Estimates, from a fitted model

Table. ML-estimated θ_D [K].
AlTiTaNb: 292
Fe0.16Rh0.84 (space group Fm-3m): 444
Ti3Al0.1Sn0.9: 333
GaTa (space group Pnma): 330
Ti3Al0.19Ga0.81: 437
Ti2SnCo: 352
Nb0.9V0.1C: 781
neodymium monosilicate: 418